# Approximate values from a learned model for possibly hypothetical materials (not calculations)

We ran ML-r2SCAN+SOC on Ra$_8$Sr$_7$CaGe$_8$ (P$\bar{4}$2$_1$m) and found that its conduction-band spin splitting is 0.0 meV.
We ran ML-r2SCAN+SOC on HeAl$_2$Te$_4$Au$_2$ (I$\bar{4}$2m) and found that its conduction-band spin splitting is 3.7 meV.
We ran ML-r2SCAN+SOC on C$_{22}$H$_{16}$N$_6$O$_{10}$Zn (P$\bar{1}$) and found that its conduction-band spin splitting is 0.0 meV.
We ran ML-r2SCAN+SOC on Ca$_6$Te$_4$H$_3$Ir$_3$Se$_8$ (R3m) and found that its conduction-band spin splitting is 2.6 meV.
We ran ML-r2SCAN+SOC on HgTm$_4$O$_7$ (Pmn2$_1$) and found that its conduction-band spin splitting is 0.0 meV.
We ran ML-r2SCAN+SOC on BaSrSn$_2$Ge$_2$ (Pnma) and found that its conduction-band spin splitting is 0.0 meV.
We ran ML-r2SCAN+SOC on SrCaZnSbP (Cmc2$_1$) and found that its conduction-band spin splitting is 0.3 meV.
When BaMg$_2$O$_3$ (P4/mmm) is calculated with ML-r2SCAN+SOC, the conduction-band spin splitting is 0.0 meV.
When K$_3$BaTa$_3$Ti$_2$O$_{14}$ (R$\bar{3}$m) is calculated with ML-r2SCAN+SOC, the conduction-band spin splitting is 0.0 meV.
We ran ML-r2SCAN+SOC on Rb$_3$K$_2$H$_5$ (C2/m) and found that its conduction-band spin splitting is 0.0 meV.
When YTa$_3$S$_6$ (P6$_3$22) is calculated with ML-r2SCAN+SOC, the conduction-band spin splitting is 20.1 meV.
We ran ML-r2SCAN+SOC on K$_4$I$_3$Cl (Cmmm) and found that its conduction-band spin splitting is 0.0 meV.
We ran ML-r2SCAN+SOC on SrZnOSe (Cmc2$_1$) and found that its conduction-band spin splitting is 0.0 meV.
When lanthanum fluoride selenide (LaSeF) (P4/nmm) is calculated with ML-r2SCAN+SOC, the conduction-band spin splitting is 0.0 meV.
When BaCaCuAs (F$\bar{4}$3m) is calculated with ML-r2SCAN+SOC, the conduction-band spin splitting is 0.0 meV.
When Na2PdBr6 (R-3) is calculated with ML-r2SCAN+SOC, the conduction-band spin splitting is 0.0 meV.